# Estimates from a network trained on simulations for materials that may not exist (not simulated directly)

With ML-DFT-r2SCAN, we obtain for tetragonal InGa2Y2 in P4/mbm a shear modulus of 49 GPa.
Calculations on orthorhombic SnTiHf6O16 in Cmcm with ML-DFT-r2SCAN yield a shear modulus of 100 GPa.